Machine-learning estimates, not calculations

Formula; Functional; Work per unit area to separate the interface into two free surfaces [J/m²]
Pm-3m LaMg(100) on Pm-3m Ba3SnO(100); surrogate r2SCAN+rVV10; 1.49
cubic YH₂ (111) deposited on tetragonal Mn₂Au (001); surrogate r2SCAN+rVV10; 1.98